orthorhombic rubidium telluride Rb<sub>2</sub>Te<sub>3</sub> (space group Pnma), Ga substituting for Te (Ga<sub>Te</sub>), at the allowed chemical potentials that minimize its formation energy; ML-r2SCAN+rVV10 with HSE06 band edges (remark: further charges may be stable); defect formation enthalpy with the Fermi energy at midgap 1.19 eV
tetragonal Ac<sub>4</sub>Ir<sub>4</sub>Se<sub>7</sub>SO<sub>4</sub> (space group P4/mmm); ML-HSE06; predicted electronic band gap 0.48 eV
cubic scandium nitride (100) contacted by fcc platinum (111); ML-r2SCAN+rVV10 with HSE06 band edges (remark: this method failed a lab check); electron injection barrier 0.23 eV
triclinic rubidium vanadium telluride Rb<sub>2</sub>VTe<sub>3</sub> (space group P-1); ML-HSE06; predicted electronic band gap 1.60 eV
Zr4TiC2N3 (space group C2/m), (20-1) surface; ML-r2SCAN; surface energy σ 1.60 J/m²
orthorhombic rubidium holmium silver sulfide RbHo<sub>2</sub>Ag<sub>3</sub>S<sub>5</sub> (space group Cmcm); ML-r2SCAN; static relative permittivity 15.2
trigonal ZnPtSbO<sub>6</sub> (space group P-31c), (0001) surface plane; ML-r2SCAN; electron work function 7.06 eV
KLaCuTe4 (space group P4/nmm); ML-HSE06; predicted electronic band gap 0.00 eV
tetragonal Al<sub>3</sub>In<sub>2</sub>AsP<sub>4</sub> (space group P4/nmm), P vacancy (V<sub>P</sub>); ML-DD-RSH-CAM (remark: further charges may be stable); E(0/−) - E<sub>VBM</sub> 1.15 eV
tetragonal zinc gallium tin arsenide ZnGa<sub>2</sub>SnAs<sub>4</sub> (space group I-42m); ML-r2SCAN; high-frequency dielectric constant 12.6
ML zirconium disulfide/ruthenium aluminide (110); ML-r2SCAN+rVV10 with HSE06 band edges (remark: this method failed a lab check); electron injection barrier 0.57 eV
triclinic BaRh<sub>2</sub>(P<sub>2</sub>O<sub>7</sub>)<sub>2</sub> (space group P-1), (010) surface plane, from the bulk band edges; ML-HSE06; valence band maximum below the vacuum level 6.67 eV
Hf2TiN (space group Immm), (001) surface; ML-RPBE; adsorption energy of CO calculated with the RPBE functional -3.14 eV
hexagonal Th-Co-Pt-Pb compound Th<sub>5</sub>Co<sub>3</sub>Pt<sub>9</sub>Pb<sub>4</sub> (space group P6<sub>3</sub>/mcm); ML-r2SCAN; K<sub>0</sub> 128 GPa
monolayer SnS2 on Fe(110); ML-r2SCAN+rVV10 with HSE06 band edges (remark: this method failed a lab check); electron injection barrier 0.78 eV
C6Rb6AgN3O5 (space group P-1); ML-HSE06; predicted electronic band gap 4.30 eV